Machine-learning estimates, not calculations

| crystal | method | remark | result |
|---|---|---|---|
| orthorhombic Sb2S3(101)/tetragonal CuInS2(110) junction | ML-estimated r2SCAN+rVV10 | - | separation work 0.35 J/m^2 |
| orthorhombic SrCO3(100)/orthorhombic Sr2Sn(001) junction | ML-estimated r2SCAN+rVV10 | - | separation work 1.12 J/m^2 |
| cubic Pt(100)/trigonal V6C5(0001) junction | ML-estimated r2SCAN+rVV10 | - | separation work 5.19 J/m^2 |
| hexagonal ZrNi3(10-10)/hexagonal YSi2(10-11) junction | ML-estimated r2SCAN+rVV10 | - | separation work 3.39 J/m^2 |
| tetragonal Mo2B(101)/orthorhombic Ni2Si(101) junction | ML-estimated r2SCAN+rVV10 | - | separation work 4.71 J/m^2 |
| Hf(0001) on Ti-ended Ti3SiC2(0001) (312 MAX structure) | ML-estimated r2SCAN+rVV10 | this method has passed no lab check, and failed one on pairs that react | ideal work of separation (W_sep) 4.08 J/m^2 |
| hexagonal NbN(10-10)/cubic RuSi(100) junction | ML-estimated r2SCAN+rVV10 | this method failed a lab check: work of separation | separation work 2.8 J/m^2 |
| orthorhombic RuP2(101)/tetragonal BaWO4(001) junction | ML-estimated r2SCAN+rVV10 | - | separation work 0.58 J/m^2 |
| cubic LuRh2(100)/cubic Cs2PtCl6(100) junction | ML-estimated r2SCAN+rVV10 | this method failed a lab check: work of separation | separation work 0.56 J/m^2 |
| monoclinic ScNbO4(110)/orthorhombic BaZnF4(010) junction | ML-estimated r2SCAN+rVV10 | - | separation work 0.72 J/m^2 |
| cubic Pt(111)/rhombohedral InF3(0001) junction | ML-estimated r2SCAN+rVV10 | this method failed a lab check: work of separation | separation work 0.67 J/m^2 |
| cubic Ir(100)/orthorhombic Mo2C(010) junction | ML-estimated r2SCAN+rVV10 | - | separation work 5.62 J/m^2 |